Estimates, from a fitted model

# ML-estimated band gap [eV]; ML-estimated thermal conductivity λ [W/(m K)]
Tl2Cu2GeS4 (Ibam) | 1.75, 0.68
Sr2As4.02Al4.98 | 0.93, 5.5
NaNb(PS3)2 | 1.86, 1.44
GeTi0.05C0.95 | 1.86, 109
Zn(ScO2)2 | 5.06, 8.7
SnTlSe2 | 0.88, 0.68
CuP15 (P-1) | 1.31, 5.6
AgAl0.97In0.03Te2 | 2.18, 1.08
PrCaGdO4 | 5.11, 1.77
Eu0.4Yb0.6Mg2Bi2 | 0.21, 2.67
Cd0.2Ca0.8Cl2 | 6.45, 1.32
RbSn5S6 | 1.60, 0.73
Ba0.7Pb0.3F2 | 6.10, 1.34
K4Se19Cl4 | 2.03, 0.71
Sr3N0.368P0.552O0.06Sb | 1.16, 1.11
Cs1.9N0.1H0.48TeCl6 | 2.74, 0.389
RbCuGeS3 | 2.17, 0.86
BaLa2Se4 (Pnma) | 2.25, 1.05
Eu0.8Sr0.2Cd2Sb2 | 0.50, 1.37
Al4Ba5S7Te4 | 2.88, 0.89
RbNdGeS4 | 3.21, 1.05
CaNi0.05O4Zn2.95 | 3.47, 5.5
Cs5GaSe4 | 2.80, 0.55
H1.4Cl0.6 | 8.29, 2.48